README: all listed values are machine-learned estimates of what the stated method would give and should not be cited as calculations or measurements. Some random noise has been added.

The ML-r2SCAN result for the interfacial dopant segregation energy of an interface between amorphous Ho2Si2O7 and Si(001) containing an extra W atom between lattice sites (remark: an idealized interface; a learned potential made the glass) is 0.41 eV.
The ML-r2SCAN prediction for the segregation energy (energy change on moving the dopant from inside the semiconductor to its most stable interface site) of a substitutional Zn atom at the interface between W (bcc) and Si(111) (remark: an idealized interface) is -1.1 eV.
Here the segregation energy per atom (most stable interface position minus a position inside the semiconductor) for Be at a site normally held by Si in the interfacial region of amorphous Al0.6Ti0.4O1.7/Si(001) (remark: an idealized interface; a learned potential made the glass) is given by ML-r2SCAN as -0.44 eV.
Modelling PdSi on SiGe(110) with Bi substituting for Si at the interface (remark: an idealized interface) with ML-r2SCAN, one finds that the segregation energy is about -1.25 eV.
ML-r2SCAN dopant segregation energy (best interface site relative to the semiconductor interior, negative if the interface is preferred) for interstitial Ag sitting between the amorphous Y0.8Ta0.2O1.7 film and the SiGe3(001) surface (remark: an idealized interface; a learned potential made the glass): -1.2 eV.
The table lists the ML-r2SCAN interfacial dopant segregation energy for substitutional Mg on the Si site in the interfacial region of Ir2Si/SiGe(110) (remark: an idealized interface) as -2.3 eV.
The ML-r2SCAN dopant segregation energy for an interstitial Mn atom at the interface between amorphous Al0.6Si0.4O1.7 and Si(001) (remark: an idealized interface; a learned potential made the glass) is 0.95 eV.
If you need the segregation energy (energy change on moving the dopant from inside the semiconductor to its most stable interface site) for the Ga_Si substitutional defect at the alpha-FeSi2/SiGe(001) interface (remark: an idealized interface), ML-r2SCAN gives 0.0 eV.
The predicted segregation energy (minimum dopant energy over interface sites minus its energy within the semiconductor) for an interstitial Ru atom at the RhO2/Si(110) interface (remark: an idealized interface), using ML-r2SCAN, is about -2.0 eV.
For the Ag interstitial at the interface that Si(001) forms with amorphous Hf2La2O7 (remark: an idealized interface; a learned potential made the glass), we find the ML-r2SCAN bulk-to-interface segregation energy to be -2.0 eV.
For reference, the ML-r2SCAN interface segregation energy for the Cu_i defect at the ZrRh3 (relaxed from COD 1539035)/Ge(110) interface (remark: an idealized interface) is about -2.0 eV.
